{"formula": "RbCo₂(BO₃)Cl₂", "sg": "R32, No. 155", "xc": "ML-r²SCAN", "⟨ħω_LO⟩ [meV]": 35.0}
{"formula": "La₃As₃Pb₂Se₄O₂₂", "sg": "P2₁/c, No. 14", "xc": "ML-r²SCAN", "⟨ħω_LO⟩ [meV]": 39.8}
{"formula": "CrScO₄", "sg": "P2/c, No. 13", "xc": "ML-r²SCAN", "⟨ħω_LO⟩ [meV]": 66.1}
{"formula": "Y(OH)S", "sg": "P2₁/m, No. 11", "xc": "ML-r²SCAN", "⟨ħω_LO⟩ [meV]": 48.3}
{"formula": "SrMg2As2", "sg": "P-3m1", "xc": "ML-r²SCAN", "⟨ħω_LO⟩ [meV]": 29.8}
{"formula": "Ca4P2Te", "sg": "P-3", "xc": "ML-r²SCAN", "⟨ħω_LO⟩ [meV]": 32.6}
{"formula": "Sn₁₉Ge₄B₁₂C₃", "sg": "P2₁/m, No. 11", "xc": "ML-r²SCAN", "⟨ħω_LO⟩ [meV]": 36.8}
{"formula": "SrGaAlSe4", "sg": "P4/nbm", "xc": "ML-r²SCAN", "⟨ħω_LO⟩ [meV]": 26.8}
{"formula": "Na₃B₃C₂₀", "sg": "Pm3̄n, No. 223", "xc": "ML-r²SCAN", "⟨ħω_LO⟩ [meV]": 48.8}
{"formula": "La₃Si₂O₇Cl₃", "sg": "P2₁, No. 4", "xc": "ML-r²SCAN", "⟨ħω_LO⟩ [meV]": 45.0}
{"formula": "NaSrBSe₃", "sg": "P2₁/c, No. 14", "xc": "ML-r²SCAN", "⟨ħω_LO⟩ [meV]": 20.3}
{"formula": "C₈H₈N₄O₂", "sg": "P2/c, No. 13", "xc": "ML-r²SCAN", "⟨ħω_LO⟩ [meV]": 52.2}
{"formula": "Mg₆Zn₂SiSb₄", "sg": "Ibam, No. 72", "xc": "ML-r2SCAN+rVV10 and r2SCAN", "⟨ħω_LO⟩ [meV]": 25.9}
{"formula": "KBPO₄F", "sg": "Cc, No. 9", "xc": "ML-r²SCAN", "⟨ħω_LO⟩ [meV]": 59.3}
{"formula": "NaTcO₄ (sodium technetate(VII))", "sg": "I4₁/a, No. 88", "xc": "ML-r²SCAN", "⟨ħω_LO⟩ [meV]": 36.6}
{"formula": "Cu₄P₂O₉", "sg": "P2₁, No. 4", "xc": "ML-r²SCAN", "⟨ħω_LO⟩ [meV]": 54.9}